These calculated values have been blurred a little, so none is exact

At the approximate r2SCAN level, the -2 state of interstitially diffusing S in La2O3 [P-3m1] (hexagonal) (remark: In r2SCAN a form with the displaced host atom further from the guest, or the host further rearranged, lies up to 1.2 eV below the lowest compact form; The lowest form's or the saddle's largest moves, in the smaller cell and then in HSE06, add up to over 0.8 Å, so HSE06's value is less sure) shows a migration barrier (within the (0 0 1) plane) of 0.88 eV.
At the approximate r2SCAN level, Ge on interstitial sites, q = 0 in ZnTe [F-43m] (zinc-blende) (remark: The lowest form's or the saddle's largest moves, in the smaller cell and then in HSE06, add up to over 0.8 Å, so HSE06's value is less sure) shows a migration barrier (in all three dimensions) of 0.53 eV.
At the approximate HSE06 level, Zn-site Cd with an adjacent Zn vacancy in charge state -2 in zinc-blende ZnS shows an energy barrier for diffusion (excluding formation) (in all three dimensions) of 1.57 eV.
According to approximate r2SCAN, Si migration by the interstitial mechanism in HfO2 [Pca21] (polar orthorhombic, charge +4) has a diffusion barrier (along [0 0 1]) of 1.74 eV.
According to approximate HSE06, P on interstitial sites with charge +1 in BAs (zinc-blende) has a hopping barrier for long-range diffusion (in all three dimensions) of 1.93 eV.
At the approximate r2SCAN level, Be on interstitial sites carrying total charge +2 in bixbyite Y2O3 shows a migration barrier (in all three dimensions) of 2.13 eV.
According to approximate HSE06, interstitial Ar atoms [0] in GaP [F-43m] (zinc-blende) has a kinetic barrier to long-range diffusion (in all three dimensions) of 0.72 eV.
According to approximate r2SCAN, Ta_i, q = +2 in ZrO2 [P21/c] (monoclinic, unpaired electrons: 1) has a hopping barrier for long-range diffusion (along [1 0 1]) of 3.16 eV.
According to approximate r2SCAN, the -1 state of interstitial P in GeO2 [P3121] (α-quartz) (remark: In r2SCAN a form with the displaced host atom further from the guest, or the host further rearranged, lies up to 0.3 eV below the lowest compact form) has a kinetic barrier to long-range diffusion (in all three dimensions) of 1.96 eV.
At the approximate HSE06 level, Fe_int carrying total charge +1 in rhombohedral YOF (unpaired electrons: 3) shows a migration barrier (within the (0 0 1) plane) of 2.8 eV.
At the approximate HSE06 level, F migration by the interstitial mechanism in SrTiO3 [I4/mcm] (tetragonal, charge -1) shows a migration barrier (within the (1 1 0) plane) of 1.22 eV.
According to approximate HSE06, diffusing Ga interstitials carrying total charge +1 in C [Fd-3m] (diamond-cubic) has a long-range migration barrier (along [0 1 1]) of 3.54 eV.
At the approximate r2SCAN level, Ta(i) in the +2 charge state in BeO [P63mc] (wurtzite, unpaired electrons: 1) shows a hopping barrier for long-range diffusion (within the (0 0 1) plane) of 2.02 eV.
According to approximate HSE06, Zn-site Si with an adjacent Zn vacancy in charge state 0 in ZnO (wurtzite) has a hopping barrier for long-range diffusion (within the (0 0 1) plane) of 2.79 eV.
At the approximate r2SCAN level, migration of interstitial aluminum in Si3N4 [P63/m] (β-phase, charge +1) shows an energy barrier for diffusion (excluding formation) (along [0 0 1]) of 0.51 eV.
According to approximate r2SCAN, vacancy-mediated Si_Ca (V_Ca partner) with charge 0 in CaF2 [Fm-3m] (fluorite-type) has a migration barrier (in all three dimensions) of 1.44 eV.
According to approximate r2SCAN, the +3 state of mobile interstitial N in bixbyite Sc2O3 has a diffusion barrier (in all three dimensions) of 0.82 eV.
At the approximate r2SCAN level, Li migration by the interstitial mechanism in GaSb [F-43m] (zinc-blende, charge +1) shows a long-range migration barrier (in all three dimensions) of 0.59 eV.
At the approximate HSE06 level, Cl migration by the interstitial mechanism in HfSiO4 [I41/amd] (zircon-type, charge +1) (remark: The lowest form's or the saddle's largest moves, in the smaller cell and then in HSE06, add up to over 0.8 Å, so HSE06's value is less sure) shows a migration enthalpy (along [0 0 1]) of 0.36 eV.
At the approximate r2SCAN level, interstitial Ti atoms in charge state +2 in zircon, ZrSiO4 (unpaired electrons: 2) shows a rate-limiting migration barrier (along [0 0 1]) of 0.03 eV.
At the approximate r2SCAN level, C interstitial carrying total charge 0 in zinc-blende AlAs (unpaired electrons: 2) (remark: The search reached its limit of time before it had tried every likely hop, so a lower path is likelier than usual; If the spin changes on the way, to 0 unpaired electrons, the barrier in r2SCAN could be as low as 0.93 eV; If the spin changes on the way, to 0 unpaired electrons, the barrier in HSE06 could be as low as 0.80 eV) shows a migration barrier (in all three dimensions) of 1.51 eV.
According to approximate HSE06, Se substituting As and migrating via a As vacancy, q = -2 in GaAs (zinc-blende) has an energy barrier for diffusion (excluding formation) (in all three dimensions) of 2.69 eV.
According to approximate r2SCAN, Nb on the Pt site paired with a Pt vacancy in Pt (fcc) (remark: The lowest form has the vacancy as far from the guest as the definition allows, so they may repel, and be kept together only by the definition) has an activation energy for migration (in all three dimensions) of 1.8 eV.
According to approximate r2SCAN, the Zr_In-V_In pair, q = -2 in InP (zinc-blende) has a hopping barrier for long-range diffusion (in all three dimensions) of 1.72 eV.